Machine-learning estimates, not calculations

Crystal & Method & Remark & Work of separation W_sep [J m⁻²] \\
\hline
I4/mmm TiGa3(112) on Pnma Cs2S(100) & surrogate r²SCAN+rVV10 & this method failed a lab check: work of separation & 0.4 \\
NbP(101) [I41md] deposited on BiTi8O7(010) [Cmmm] & surrogate r²SCAN+rVV10 & - & 2.11 \\
PtTe2(0001) [P-3m1] deposited on Na2O(111) [Fm-3m] & surrogate r²SCAN+rVV10 & this method failed a lab check: work of separation & 0.42 \\
Co2Si(001) [Pnma] deposited on Cu2SnTe3(101) [Imm2] & surrogate r²SCAN+rVV10 & - & 2.13 \\
SrHfO3(010) [Pnma] deposited on BiInO3(100) [Pna21] & surrogate r²SCAN+rVV10 & - & 1.29 \\
Hf2Ge(112) [I4/mcm] deposited on TbZn(100) [Pm-3m] & surrogate r²SCAN+rVV10 & - & 3.08 \\
P63/mmc Ti2AlC(0001) on R-3m NaTmS2(0001) & surrogate r²SCAN+rVV10 & this method failed a lab check: work of separation & 1.45 \\
W(111) [Im-3m] deposited on TaN(10-10) [P-6m2] & surrogate r²SCAN+rVV10 & - & 3.05 \\
Pd4S(100) [P-421c] deposited on ZnSe(110) [F-43m] & surrogate r²SCAN+rVV10 & this method failed a lab check: work of separation & 1.47 \\
CrO2(100) [P42/mnm] deposited on TiO2(110) [P42/mnm] & surrogate r²SCAN+rVV10 & this method failed a lab check: work of separation & 1.09 \\
InSe(0001) [R3m] deposited on KAuO2(011) [Pmmm] & surrogate r²SCAN+rVV10 & - & 0.31 \\
P-6m2 MoP(0001) on Pm-3m TiRu(110) & surrogate r²SCAN+rVV10 & - & 5.04 \\